Estimates for ideal, clean interfaces

crystal & method & remark & result \\
\hline
Fm-3m TiN(100)/P-43m Cu3TaS4(100) interface & ML-predicted r2SCAN+rVV10 & this method failed a lab check: work of separation & interface separation energy 1 J/m^2 \\
P4/mmm MnPd(001)/Fm-3m Pt(111) interface & ML-predicted r2SCAN+rVV10 & - & interface separation energy 4.8 J/m^2 \\
R-3m PtCoO2(01-12)/Pm-3m CuAu3(110) interface & ML-predicted r2SCAN+rVV10 & - & interface separation energy 1.9 J/m^2 \\
R-3m GeSb2Te4(0001) on R-3m KLaO2(10-14) & ML-predicted r2SCAN+rVV10 & - & interface separation energy 0.4 J/m^2 \\
Cmmm Nb5B6(010)/P4/nmm BiOI(001) interface & ML-predicted r2SCAN+rVV10 & this method failed a lab check: work of separation & interface separation energy 1 J/m^2 \\
P42/mnm RuIn3(001)/Pnma ScAlO3(001) interface & ML-predicted r2SCAN+rVV10 & - & interface separation energy 0.8 J/m^2 \\
P-3m1 TiTe2(0001)/Pm-3m VTc(110) interface & ML-predicted r2SCAN+rVV10 & - & interface separation energy 1.8 J/m^2 \\
Fm-3m Pb(111)/P-3m1 Li2CeP2(0001) interface & ML-predicted r2SCAN+rVV10 & this method failed a lab check: work of separation & interface separation energy 0.7 J/m^2 \\
Fd-3m Fe3O4(100)/Pm-3m Mg3NF3(100) interface & ML-predicted r2SCAN+rVV10 & this method failed a lab check: work of separation & interface separation energy 1.9 J/m^2 \\
P-4m2 AlInAs2(112) [zincblende (110)]/Pm-3m BaZrO3(110) interface & ML-predicted r2SCAN+rVV10 & - & interface separation energy 1.4 J/m^2 \\
P4/nmm CuMnAs(001)/Im-3m Ir3Ge7(100) interface & ML-predicted r2SCAN+rVV10 & - & interface separation energy 2.6 J/m^2 \\
I4/mcm Ta2B(001)/P-4m2 AlInP2(001) [zincblende (100)] interface & ML-predicted r2SCAN+rVV10 & this method failed a lab check: work of separation & interface separation energy 2.8 J/m^2 \\
Ce(001)/Al-ended 211 MAX-structured Ta2AlC(0001) stack & ML-predicted r2SCAN+rVV10 & this method has passed no lab check, and failed one on pairs that react & work of interfacial separation per unit area 2.7 J/m^2 \\
Fd-3m NdPt2(100)/Im-3m Ir3Ge7(100) interface & ML-predicted r2SCAN+rVV10 & - & interface separation energy 2.8 J/m^2 \\
P-3m1 TiTe2(0001)/P-3m1 MgBe2N2(10-11) interface & ML-predicted r2SCAN+rVV10 & this method failed a lab check: work of separation & interface separation energy 0.4 J/m^2 \\
P6/mmm MgB2(0001)/P4/nmm WO3(001) interface & ML-predicted r2SCAN+rVV10 & this method failed a lab check: work of separation & interface separation energy 1.8 J/m^2 \\
Pm-3m LaMg(100)/Cmcm ScGe(010) interface & ML-predicted r2SCAN+rVV10 & - & interface separation energy 1.6 J/m^2 \\
Hf(0001)/rock salt-structured SrO(001) stack & ML-predicted r2SCAN+rVV10 & this method failed a lab check: a work of adhesion's change between two substrates & work of interfacial separation per unit area 1.3 J/m^2 \\
Pnnm CuSe2(001)/Pm-3m PdCu3(100) interface & ML-predicted r2SCAN+rVV10 & - & interface separation energy 2.2 J/m^2 \\
Pm-3n V3Sb(100)/Pnma NiGe(011) interface & ML-predicted r2SCAN+rVV10 & - & interface separation energy 3 J/m^2 \\
Pnma PdSi(101)/R-3m KSmS2(0001) interface & ML-predicted r2SCAN+rVV10 & this method failed a lab check: work of separation & interface separation energy 0.3 J/m^2 \\
P6422 TaSi2(0001)/Im-3m Mo(110) interface & ML-predicted r2SCAN+rVV10 & - & interface separation energy 5 J/m^2 \\
CoAl(110)/W5Si3-structured W5Si3(101) stack & ML-predicted r2SCAN+rVV10 & this method has passed no lab check, and failed one on pairs that react & work of interfacial separation per unit area 4 J/m^2 \\
P-62m SrP(10-10) on P63/mmc LaSeF(10-10) & ML-predicted r2SCAN+rVV10 & - & interface separation energy 0.9 J/m^2 \\